Estimated by a model fitted to DFT

ML-estimated r2SCAN+rVV10 gives the CaCO$_3$(10$\bar{1}$4) (R$\bar{3}$c)/ZnS(110) (F$\bar{4}$3m) interface a work of separation of 0.43 J/m².